{"compound": "Y2PtSn6", "space_group": "Cmmm", "method": "ML-r²SCAN", "reflectivity for light of wavelength 650 nm [%]": 60}